Machine-learning estimates, not calculations

## HfO2 (Pca2_1), pair made of Mo at the Hf position and Si at the Hf position
ML-HSE06 hybrid DFT results
remark: shallow levels aren't counted
transition level above valence band (-3/-4): 5.4 eV